formula  theory  remark  V_t shift [V]
stack with a mixed oxide of lanthanum (50%) and zirconium (50%) between amorphous SiO2 and amorphous HfO2 at a coverage of 3.6×10¹⁴ cations/cm²  ML-DFT (r2SCAN)  a learned potential made the glass; this method failed a lab check; the HfO2 is largely crystalline  -0.400